Surrogate-model predictions

At the ML-predicted HSE06 level, a pair made of interstitial K and a Nb substitutional on Hf in monoclinic hafnium dioxide (No. 14) (remark: shallow levels aren't counted) shows a trap level Et − Ev (2+/+) of 3.5 eV.